Estimates from a network trained on simulations for materials that may not exist (not simulated directly)

Calculations on barium fluoride (111) covered by hafnium trisulfide (001) with ML-r²SCAN+rVV10 with HSE06 band edges yield a valence band offset ΔE_v (positive if lower in BaF₂) of 2.50 eV.
With ML-r²SCAN+rVV10 with HSE06 band edges, we obtain for P63mc ZnO(11-20) on P21/m TiS3(10-1), fit 2 a valence band offset ΔE_v (positive if lower in TiS₃) of -1.25 eV.